Machine-learning estimates, not calculations

## Au(001) in contact with orthorhombic perovskite-type LaInO3(100)
ML-predicted r2SCAN+rVV10 results
remark: this method failed a lab check: a work of adhesion's change between two substrates
interfacial work of separation: 1.12 J m⁻²

## tetragonal AgAlSe2(110) covered by face-centered cubic Pd(111)
ML-predicted r2SCAN+rVV10 results
remark: this method failed a lab check: work of separation
interfacial work of separation: 1.78 J m⁻²

## hexagonal NiSb(10-10) covered by orthorhombic LaRh(010)
ML-predicted r2SCAN+rVV10 results
interfacial work of separation: 2.08 J m⁻²

## hexagonal CaIn2P2(0001) covered by fcc Cu(110)
ML-predicted r2SCAN+rVV10 results
remark: this method failed a lab check: work of separation
interfacial work of separation: 2.35 J m⁻²

## full-Heusler Co2MnAl(100) covered by δ-TaNi3(001)
ML-predicted r2SCAN+rVV10 results
interfacial work of separation: 4.5 J m⁻²

## orthorhombic PdGe(011) covered by orthorhombic PtSi(011)
ML-predicted r2SCAN+rVV10 results
interfacial work of separation: 2.68 J m⁻²

## rhombohedral TlSbTe2(0001) covered by D0a Cu3Al(100)
ML-predicted r2SCAN+rVV10 results
remark: this method failed a lab check: work of separation
interfacial work of separation: 0.61 J m⁻²

## rhombohedral HgIn(11-20) covered by monoclinic Ni3Sn4(001)
ML-predicted r2SCAN+rVV10 results
interfacial work of separation: 1.46 J m⁻²